compound & symmetry & system & theory & result \\
\hline
La2P3Pd2Zn2 & No. 119 & (114) surface & ML-RPBE & adsorption energy of atomic hydrogen at the GGA-RPBE level -0.26 eV \\
Ni5Sc2 & No. 72 & (120) surface & ML-r2SCAN & surface energy γ 1.99 J m-2 \\
MoO5Tl4 & No. 82 & - & ML-HSEsol & estimated E_gap 2.95 eV \\
Zr3Mn6AlB7 & R-3m & - & ML-r2SCAN & heat of formation -0.54 eV atom⁻¹ \\